Surrogate-model predictions

Calculations on TaN(11-20) (P-6m2) deposited on SnO2(100) (P42/mnm) with ML-predicted r2SCAN+rVV10 (remark: this method failed a lab check: work of separation) yield a work of separation per unit area of 3.15 J m⁻².